Crystal	Symmetry	Method	Remark	Result
non-crystalline 87ZnO·13SiO2	-	ML-r2SCAN+rVV10	a learned potential made the glass	formation energy per atom (E_form) -1.81 eV per atom
amorphous Mg38Sn33Zn16In13 oxide	-	ML-r2SCAN+rVV10	a learned potential made the glass	formation energy per atom (E_form) -2.10 eV per atom
a-Co57Hf15Na9B19	-	ML-DFT-r2SCAN	a learned potential made the glass; the modulus is about 15% above a fully relaxed glass's	Young's modulus (Y) 120 GPa
RbYbS2	R-3m, rhombohedral	ML-DFT-r2SCAN	-	predicted energy gap 0.10 eV